Machine-learning estimates, not calculations

estimated DFT-HSE06 run on HfZrO4 (Pc), nearest-neighbor Ta_Hf–I_O pair, modeled as an ordered alloy finished: binding energy for (I_O-Ta_Hf)^4- from I_O^1- + Ta_Hf^3- (energy released on pairing) = 1.18 eV
surrogate DFT-HSE06 run on θ-Al2O3, nearest-neighbor Na_Al–Ge_Al pair finished: binding energy for (Ge_Al-Na_Al)^0 from Ge_Al^1+ + Na_Al^1- (energy released on pairing) = 0.73 eV
ML-predicted DFT-HSE06 run on molybdenite (MoS2) (P63/mmc), nearest-neighbor Se_S–P_S pair finished: binding energy for neutral pair from neutral constituents (energy released on pairing) = -0.04 eV
ML-predicted DFT-HSE06 run on periclase (MgO), nearest-neighbor Cd_Mg–Be_Mg pair finished: binding energy for (Be_Mg-Cd_Mg)^1+ from Be_Mg^0 + Cd_Mg^1+ (energy released on pairing) = 0.44 eV